{"compound": "Ca0.5Pb0.5ZrO3/Ba0.5Pb0.5SnO3 interface, strained to PbSnO3 (001)", "method": "an ML model of a dielectric-dependent hybrid + spin-orbit coupling", "remark": "this method failed a lab check", "electron barrier from the first layer into the second [eV]": -2.28}
{"compound": "cubic LaMg2(111) on top of cubic Mo3Si(111)", "method": "ML-r2SCAN+rVV10", "remark": "this method failed a lab check", "work of separation [J/m²]": 3.18}
{"compound": "Fm-3m ZrN(100) on I4/mmm Sr4P2O(001), fit 2", "method": "ML-r2SCAN+rVV10 with HSE06 band edges", "remark": "this method failed a lab check", "electron barrier [eV]": -0.03}
{"compound": "Eu3Ti4Tl2Co5Pd(110) surface", "space_group": "P4mm", "method": "ML-GGA-PBEsol", "work function [eV]": 3.63}
{"compound": "TiCu on Si(001), with segregated Zr", "method": "ML-r2SCAN with HSE06 band edges", "remark": "this method failed a lab check", "electron barrier [eV]": 0.29}
{"compound": "AlGaAs2(001)–NbIr3 interface", "method": "ML-r2SCAN with HSE06 band edges", "remark": "this method failed a lab check", "electron barrier [eV]": 0.86}
{"compound": "LiTiAs", "space_group": "P6_3/mmc", "method": "ML-r²SCAN", "energy of formation [eV/atom]": -0.73}
{"compound": "CsMgAlF6", "space_group": "Pnma", "method": "ML-r2SCAN and HSE06", "static permittivity": 6.33}
{"compound": "amorphous SiO2-P2O5-In2O3 (18.2 mol% P2O5 and 7.5 mol% In2O3, balance SiO2)", "method": "ML-r2SCAN+rVV10", "remark": "a learned potential made the glass", "formation energy [eV/atom]": -2.63}
{"compound": "Ca5Sn2As6", "space_group": "Pbam", "system": "Sn-site Cr", "method": "ML-HSE", "remark": "further charges may be stable", "transition level above valence band (0/-1) [eV]": 0.22}
{"compound": "Sr4Re6Y19", "space_group": "P-3m1", "method": "ML-r2SCAN, quasi-harmonic to first order", "mean linear thermal expansion at 300 K by r2SCAN [10⁻⁶/K]": 9.9}
{"compound": "CoAl(110) deposited on calcite-type CaCO3(10−14)", "method": "ML-r2SCAN+rVV10 with HSE06 band edges", "electron barrier [eV]": 3.53}
{"compound": "Ti3Ta(112) surface", "space_group": "Pmm2", "method": "ML-r²SCAN", "work function [eV]": 4.33}
{"compound": "AgPtInO4", "space_group": "Imma", "method": "ML-DD-r2SCANH", "predicted band gap [eV]": 2.33}
{"compound": "rhombohedral HgIn(10-14) contact to monoclinic NdS2(100)", "method": "ML-r2SCAN+rVV10 with HSE06 band edges", "remark": "this method failed a lab check; 4f levels left out", "electron barrier [eV]": -0.38}
{"compound": "InAlAs2(001)–Pd3Sn interface", "method": "ML-r²SCAN", "interface energy [J/m²]": 0.58}